Estimates, from a fitted model

For each compound: ML-estimated band gap energy [electron volts]; ML-estimated volume modulus [GPa]; ML-estimated thermal conductivity k [W/m·K]; ML-estimated enthalpy of formation ΔH_f [eV/atom]; ML-estimated Young modulus [GPa]
Cd0.92Zn0.08Te = 1.6 41.8 2.8 -0.51 39.5
ZrSe1.98Ag0.02 = 1.1 36.2 5.4 -1.49 56
Li2MnSnSe4 = 1.9 35.2 2.6 -0.91 35.9
Gd0.98Nd0.02GaO3 = 5.4 184 4.8 -3.08 228
Sn0.1Ge0.9Se = 1.1 33.6 0.9 -0.29 41.8
Rb4PtBr6 = 2.2 13.8 0.49 -1.54 17.0
(NH4)2CuBr4 = 2.2 16.1 1.2 -0.52 19.5
Pr3WBr3O6 = 3.3 87 1.3 -2.96 107